Surrogate-model predictions

{"compound": "orthorhombic hafnium oxide", "space_group": "Pca2₁, #29", "system": "interstitial Ru diffusion, polar orthorhombic, doubly positive", "method": "ML-r2SCAN meta-GGA", "migration barrier [eV]": 3.05}